{"formula": "LaCrScO5", "sg": "R-3, No. 148", "xc": "ML-r2SCAN+U", "predicted VBM–CBM gap [eV]": 0.59}
{"formula": "CrCl3(0001) on top of TlBiS2(10-11)", "xc": "ML-r2SCAN+rVV10", "remark": "this method failed a lab check", "work of interfacial separation [J/m2]": 0.18}
{"formula": "amorphous C49H26Hf25 at 2.333 g/cm³", "xc": "ML-r2SCAN", "remark": "a learned potential made the glass", "ε(0)": 15.2}
{"formula": "interface between NiZn and β-Ga2O3(-201)", "xc": "ML-r2SCAN with HSE06 band edges", "remark": "this method failed a lab check", "ΦBn [eV]": 0.42}
{"formula": "1L-α-In2Se3 (tetrahedral In down) on a RhTe2 electrode", "xc": "ML-r2SCAN+rVV10 with HSE06 band edges", "remark": "this method failed a lab check", "ΦBn [eV]": 0.99}
{"formula": "Ni3PdSbSe5", "sg": "P2_1/m, No. 11", "xc": "ML-r2SCAN+rVV10", "formation energy from the elements [eV per atom]": -0.31}
{"formula": "Tl2ZnBi4O14", "sg": "P2/m", "case": "(010) surface", "xc": "ML-RPBE", "Ead of O using RPBE [eV]": 3.22}
{"formula": "In2Ga3Sn3Sb10S2", "sg": "C2", "xc": "ML-r2SCAN+rVV10", "formation energy from the elements [eV per atom]": -0.13}
{"formula": "solid solution of boron in cobalt at a temperature of 550 K", "xc": "ML-r2SCAN", "intergranular segregation free energy [eV]": -1.47}
{"formula": "As-Te-Ge-Ca glass (22 at.% Te, 14 at.% Ge and 10 at.% Ca, balance As)", "xc": "ML-r2SCAN+rVV10", "remark": "a learned potential made the glass", "Young's modulus [GPa]": 29.8}
{"formula": "P-6m2 WN(0001) on I4/mmm Ba2HfS4(001)", "xc": "ML-r2SCAN+rVV10", "remark": "this method failed a lab check", "work of interfacial separation [J/m2]": 1.73}
{"formula": "Co-Fe-Cr-Nb glass (32 at.% Fe, 8 at.% Cr and 6 at.% Nb, balance Co)", "xc": "ML-r2SCAN", "remark": "a learned potential made the glass; the modulus is about 15% above a fully relaxed glass's", "Young's modulus [GPa]": 155}